Estimates, from a fitted model

# ML-estimated formation enthalpy per atom [eV/atom]; ML-estimated Debye temperature [kelvins]; ML-estimated thermal conductivity κ [W/mK]
Gd2Tl4Te9: -0.67, 135, 2.28
KO4Os: -1.4, 199, 2.06
Ca0.49Mn1.51O2: -2.3, 534, 5.2
GaMoCo2: -0.19, 369, 18.0
NbAl2.3Cd0.7: -0.31, 487, 21.9
Fe7BiO12: -1.6, 495, 5.3
Zn5P4: -0.33, 351, 2.92
Tl4EuF6: -2.4, 152, 0.75
Ga7C3N3 (P6_3mc, #186): -0.21, 531, 15.9
NaMnO: -1.5, 411, 5.2
Tb2S2.5Te0.5: -2.2, 252, 1.53
Cr2Sb: -0.03, 311, 9.6
Cs3Au2Cl9: -1.3, 118, 0.62
Zr7P8: -1.5, 432, 14.6
Os4Se (P-42_1c, #114): 0.10, 281, 13.2
YClS: -2.5, 252, 3.23
GaClO: -1.9, 280, 6.4
PCo3: -0.40, 426, 3.55
Sm3Ru3SO12: -2.4, 410, 2.95
LiVP2Se6: -0.59, 186, 1.82
Tl5Al3F14: -2.9, 205, 1.16
Ge2Cu: 0.02, 321, 39.3
PtC4O8: -1.1, 224, 3.41
Rb3W2I9: -0.8, 106, 0.66